Surrogate-model predictions

estimated HSE06 predicts that the Sc_Ga-Cu_i complex in hexagonal GaN has a binding energy of the neutral pair of 0.32 eV. ML-predicted HSE06 predicts that Cl on O's site next to Hf on Zr's site in monoclinic ZrO2 has a fixed-charge binding energy (q = +3) of -0.04 eV. surrogate HSE06 predicts that a nearest-neighbor pair of a K_i interstitial and substitutional Ti on the Hf sublattice in baddeleyite-type HfO2 has a pair binding energy for a Fermi level at the host's own trapped hole's level of 0.36 eV. surrogate HSE06 gives Ga on Si's site next to Pd on Si's site in diamond cubic Si (space group Fd-3m) a reaction energy gain for Ga_Si(-1) + Pd_Si(+1) → Ga_Si–Pd_Si(0) of 0.8 eV. estimated HSE06 gives the O_As-Cl_i pair in zinc-blende AlAs a neutral complex dissociation energy of 2.22 eV. ML-predicted HSE06 predicts that the 1NN complex of a single Hf atom replacing In with a vacancy left by a missing O atom in bixbyite In2O3 (space group Ia-3) has a binding energy at E_F = mid-gap of -0.94 eV. estimated HSE06 predicts that Y on Zn's site next to Zr on Zn's site in B4 ZnO has a neutral complex dissociation energy of -0.53 eV. ML-predicted HSE06 predicts that the F_Si-Fe_i complex in 3C-SiC has an energy lowering upon pairing, F_Si(0) + Fe_i(+1) → F_Si–Fe_i(+1) of 2.44 eV. ML-HSE06 predicts that Hf on Ti's site next to N on O's site in anatase TiO2 (space group I41/amd) has a binding energy evaluated at the conduction band's bottom of -0.22 eV. ML-predicted HSE06 gives a Zn atom occupying a Ce site beside P in place of one Ce atom in ceria (CeO2) (space group Fm-3m) a fixed-charge binding energy (q = 0) of 0.9 eV. estimated HSE06 predicts that zirconium replacing a molybdenum atom beside carbon at a sulfur site in molybdenite (MoS2) (space group P63/mmc) has a binding energy (positive if they attract) (C_S(0) + Zr_Mo(-2) + h⁺ → C_S–Zr_Mo(-1)) of 0.6 eV. ML-predicted HSE06 gives a nearest-neighbor pair of I on the Te site and F replacing a Te atom in sphalerite-type CdTe a stabilization energy of the pair in F_Te(+1) + I_Te(+1) → F_Te–I_Te(+2) of -0.02 eV. surrogate HSE06 gives the nearest-neighbour pair of Nb at a site normally held by Ga and one Ta atom in place of a host Ga atom in β-Ga2O3 a binding energy at E_F = the host's own trapped hole's level of -1.21 eV. estimated HSE06 gives the nearest-neighbour pair of N at a site normally held by P and Sn substituting for In in zinc-blende InP a Fermi-level-dependent binding energy at mid-gap of -0.08 eV. ML-predicted HSE06 predicts that Li on Si's site next to Si on O's site in α-quartz SiO2 has a complex binding energy for total charge +2 of 10.02 eV. ML-HSE06 predicts that the P_F-Zr_Ca complex in fluorite CaF2 has a binding energy (positive if they attract) (Fermi level at mid-gap) of 2.18 eV. estimated HSE06 gives N on O's site next to Sc on Ti's site in tetragonal SrTiO3 (space group I4/mcm) a reaction energy gain for N_O(+4) + Sc_Ti(-1) → N_O–Sc_Ti(+3) of 0.15 eV. ML-estimated HSE06 predicts that the Al_Si-Al_Si complex in β-Si3N4 has a defect-pair binding energy for Al_Si(0) + Al_Si(0) → Al_Si–Al_Si(0) of 0.31 eV. ML-predicted HSE06 gives Hf on La's site next to P on La's site in hexagonal La2O3 a binding energy (positive if they attract) (Hf_La(+1) + P_La(-3) → Hf_La–P_La(-2)) of 0.72 eV. surrogate HSE06 gives substitutional Ca on the B site in the first coordination shell of a single N vacancy in bulk hexagonal BN a binding energy of the pair in charge state +2 of 2.93 eV. ML-HSE06 predicts that a nearest-neighbor pair of a Li atom at an interstitial site and C at an O site in bixbyite Y2O3 has an energy lowering upon pairing, C_O(-2) + Li_i(+1) → C_O–Li_i(-1) of 1.17 eV. ML-predicted HSE06 gives a complex of Lu at a site normally held by Mg and a single La atom replacing Mg at nearest-neighbour separation in rock-salt MgO a binding energy (Fermi level at mid-gap) of -0.45 eV. surrogate HSE06 predicts that the Ge-on-Sn substitution paired with substitutional Li on the Sn site at nearest-neighbour distance in rutile SnO2 has a binding energy for all-neutral constituents of 0.62 eV. ML-estimated HSE06 gives Be occupying one Ge site in the first coordination shell of the Si vacancy in zinc-blende SiGe (an ordered alloy) a binding energy associated with Be_Ge(-2) + v_Si(0) → Be_Ge–v_Si(-2) of 0.45 eV. estimated HSE06 gives the O_As substitutional defect immediately neighbouring a single Ti atom replacing Ga in cubic GaAs a defect-pair binding energy for O_As(+1) + Ti_Ga(+1) → O_As–Ti_Ga(+2) of 0.04 eV. ML-estimated HSE06 predicts that the 1NN complex of the Sr_W substitutional defect with one B atom in place of a host W atom in 2H-WS2 (space group P63/mmc) has a binding energy associated with B_W(0) + Sr_W(0) → B_W–Sr_W(0) of 1.81 eV. surrogate HSE06 predicts that the nearest-neighbour configuration of S at a site normally held by O and one W atom in place of a host Zr atom in Hf0.5Zr0.5O2 in hafnia's polar orthorhombic form, with Hf and Zr in alternate (001) planes has an energy lowering upon pairing, S_O(0) + W_Zr(+1) → S_O–W_Zr(+1) of 0.64 eV. surrogate HSE06 predicts that Nb on Al's site next to Sr on Al's site in alpha-Al2O3 has a binding energy (positive if they attract) (between neutral defects) of 4.62 eV.